Machine-learning estimates, not calculations

We ran ML-HSE06 on Al on Si's site next to Cd on C's site in 4H-SiC (remark: shallow levels aren't counted) and found that its transition level above valence band (0/-1) is 1.36 eV.

We ran ML-HSE06 on As on Zn's site next to Se on O's site in wurtzite ZnO (space group P63mc) (remark: shallow levels aren't counted) and found that its (+3/+2) level measured from the valence band maximum is 1.12 eV.

When a Ga atom at an interstitial site paired with interstitial Na in β-Ga2O3 is calculated with estimated HSE06 (remark: shallow levels aren't counted), the energy of the +4/+2 transition above the valence band top is 3.22 eV.